# Surrogate-model predictions for known or invented materials (not simulated directly)

We ran ML-r²SCAN+rVV10 on Fm-3m NiSi2 (111) on P4_2/nmc Nb4O5 (201) and found that its shortest distance across is 1.78 Å.

We ran ML-r²SCAN+rVV10 on I4/mmm SnF4(001) on F-43m GaAs(110) and found that its shortest distance across is 2.11 Å.

When P-6m2 WC (10-10) on P-3m1 MgBr2 (0001) is calculated with ML-r²SCAN+rVV10, the shortest distance across is 3.52 Å.

We ran ML-r²SCAN+rVV10 on P6_3/mmc Nb2AlC (10-10) on C2/m TaSb2 (10-1), fit 4 and found that its shortest distance across is 2.54 Å.

When Fm-3m Au(111) on C2/c Y2SiO5(20-1) is calculated with ML-r²SCAN+rVV10, the shortest distance across is 2.26 Å.

We ran ML-r²SCAN+rVV10 on Cmc2_1 Ag2GeS3 (100) on P-4m2 HgCdTe2 (001) [zincblende (100)] and found that its shortest distance across is 2.98 Å.

We ran ML-r²SCAN+rVV10 on F-43m BP (110) on C2/m Al2O3 (100) and found that its shortest distance across is 2.82 Å.

When R-3m Bi2Se3(0001) on P42/ncm AuBr(001) is calculated with ML-r²SCAN+rVV10, the shortest distance across is 3.56 Å.